Approximate values: calculated results with some random noise added.

With the approximate r2SCAN functional, the segregation energy at the deepest site for tantalum containing dissolved aluminum at 800 kelvin works out to about -0.81 eV.
Question: For B migration by the interstitial mechanism in SiO2 (P3221, α-quartz, charge +3), what is the migration barrier (along [0 0 1]) in approximate r2SCAN? Answer: about 0.6 eV.
What does approximate HSE06 give for the transition level below conduction band (+2/+1) of the (Zr_{Sc}–V_{Sc}) defect complex in cubic Sc2O3 (remark: the host may rearrange around Zr_Sc–v_Sc(+2); the host may rearrange around Zr_Sc–v_Sc(+1))? 5.12 eV.
If you need the segregation energy (from the interior of In0.5Al0.5P) for H_i at the In0.5Al0.5P/In0.5Ga0.5P(001) heterointerface (1.55 x 10^14 cm^-2), approximate r2SCAN gives -0.08 eV.
The entry for V_{O}-mediated C_{O} diffusion in monoclinic HfO2 (neutral) records the approximate HSE06 migration barrier (along [0 1 0]) as about 2.75 eV.
In the case of Al for Si in plane 2 (site 4, with 4 Si as neighbours) at a contact of amorphous Pt0.50Si0.50 on Si, sample 2, the segregation energy from the bulk from approximate HSE06 + spin-orbit coupling is about -0.7 eV.
